Learned estimates of DFT results.

amorphous Sb73Ti27 oxide; ML-r²SCAN+rVV10 (remark: a learned potential made the glass); formation energy: -1.90 eV/atom
amorphous Ag60Zn40 oxide; ML-r²SCAN+rVV10 (remark: a learned potential made the glass); formation energy: -0.86 eV/atom
amorphous Ta37P45H15O3 at 1.943 g/cm³; ML-r²SCAN+rVV10 (remark: a learned potential made the glass); formation energy: -0.45 eV/atom
a-HfO₂-WO₃-GeO₂-TiO₂ (molar ratio 66:17:10:7); ML-r²SCAN+rVV10 (remark: a learned potential made the glass); formation energy: -3.16 eV/atom
a-Al₀.₇₁Si₀.₂₂Hf₀.₀₇O₀.₆₆N₀.₆₆; ML-r²SCAN+rVV10 (remark: a learned potential made the glass); formation energy: -2.20 eV/atom
Ti₇₄Ge₁₄Ga₁₂ amorphous alloy; ML-r²SCAN+rVV10 (remark: a learned potential made the glass); formation energy: -0.28 eV/atom
amorphous W39B39Ge10Hf12; ML-r2SCAN meta-GGA (remark: a learned potential made the glass); formation energy: -0.04 eV/atom
amorphous Si66Li18P16 oxide; ML-r²SCAN+rVV10 (remark: a learned potential made the glass); formation energy: -2.80 eV/atom
amorphous Si72Ga28 oxide; ML-r²SCAN+rVV10 (remark: a learned potential made the glass); formation energy: -2.68 eV/atom
amorphous Co47B30P23; ML-r2SCAN meta-GGA (remark: a learned potential made the glass); formation energy: -0.14 eV/atom
a-Ta₂O₅-TiO₂-SiO₂ (molar ratio 52.7:24.4:22.9); ML-r²SCAN+rVV10 (remark: a learned potential made the glass); formation energy: -3.06 eV/atom
a-SnO₂-B₂O₃ (molar ratio 93.6:6.4); ML-r²SCAN+rVV10 (remark: a learned potential made the glass); formation energy: -1.78 eV/atom
a-S₅₇Ga₂₄Te₁₃In₆; ML-r²SCAN+rVV10 (remark: a learned potential made the glass); formation energy: -0.45 eV/atom
a-SiO₂-CaO-Al₂O₃ (molar ratio 75.4:19.9:4.7); ML-r²SCAN+rVV10 (remark: a learned potential made the glass); formation energy: -3.07 eV/atom
a-Si₀.₅₅B₀.₄₅O₁.₁₂N₀.₄₄; ML-r²SCAN+rVV10 (remark: a learned potential made the glass); formation energy: -2.20 eV/atom
amorphous Ge16Sn4S40Se40; ML-r²SCAN+rVV10 (remark: a learned potential made the glass); formation energy: -0.11 eV/atom